Surrogate-model predictions

| crystal | theory | remark | work of separation [J/m²] |
|---|---|---|---|
| Sr3GeO(001)/GaAs(110) | estimated r2SCAN+rVV10 | - | 1.06 |
| hexagonal Co(10-11)/Te(10-10) | estimated r2SCAN+rVV10 | this method failed a lab check: work of separation | 2.04 |
| PrMg(110)/Li(110) | estimated r2SCAN+rVV10 | - | 1.16 |
| VH2(110)/Mg3NF3(100) | estimated r2SCAN+rVV10 | this method failed a lab check: work of separation | 1.74 |
| LuRh2(110)/Gd3GaO6(110) | estimated r2SCAN+rVV10 | this method failed a lab check: work of separation | 2.1 |
| NbGa3(101)/Ru(0001) | estimated r2SCAN+rVV10 | - | 4.21 |
| PtSe2(0001)/NbGe2(0001) | estimated r2SCAN+rVV10 | - | 1.05 |
| NbGa3(112)/GaAs(110) | estimated r2SCAN+rVV10 | this method failed a lab check: work of separation | 1.29 |
| P-6m2 MoP(10-11) on Cmcm ZrSi2(001) | estimated r2SCAN+rVV10 | - | 3.16 |
| YbSi2(10-11)/monoclinic MoO2(10-1) | estimated r2SCAN+rVV10 | - | 1.7 |
| Mo(100)/YZn(100) | estimated r2SCAN+rVV10 | - | 3.77 |
| Ga(100)/Pd(110) | estimated r2SCAN+rVV10 | - | 4.33 |